Neural-network predictions for real and hypothetical materials (not first-principles results)

## Al2F2GeO4 [Pnma, No. 62], N substitutional on O (N_O)
ML-HSE06 hybrid DFT results
remark: further charges may be stable
(0/−) acceptor level above the valence band: 3.29 eV

## Cu2HgSiTe2Se2 [C2], N on Te's site
ML-r2SCAN+rVV10 with HSE06 band edges results
remark: further charges may be stable
(0/−) acceptor level above the valence band: 0.01 eV

## BiInSe3 [R3m, No. 160], C substitutional on Bi (C_Bi)
ML-r2SCAN+rVV10 with HSE06 band edges results
remark: further charges may be stable
(0/−) acceptor level above the valence band: 0.30 eV

## InReRh2S8W3 [Cm, No. 8], C substitutional on S (C_S)
ML-DD-RSH-CAM results
remark: further charges may be stable
(0/−) acceptor level above the valence band: 0.40 eV

## ordered PbZr0.25Ti0.75O3 [I4mm, No. 107], Al substitutional on Zr (Al_Zr)
ML-r2SCAN with HSE06 band edges results
remark: further charges may be stable
(0/−) acceptor level above the valence band: 0.17 eV

## O4WZn2 [C2/c, No. 15], Nb substitutional on W (Nb_W)
ML-HSE06 hybrid DFT results
remark: further charges may be stable
(0/−) acceptor level above the valence band: 0.10 eV

## CdCu2S2SiTe2 [Fmm2, No. 42], N substitutional on Te (N_Te)
ML-r2SCAN with HSE06 band edges results
remark: further charges may be stable
(0/−) acceptor level above the valence band: 0.05 eV

## La2O7Si2 [C2/m, No. 12], N substitutional on O (N_O)
ML-HSE06 hybrid DFT results
remark: further charges may be stable
(0/−) acceptor level above the valence band: 2.42 eV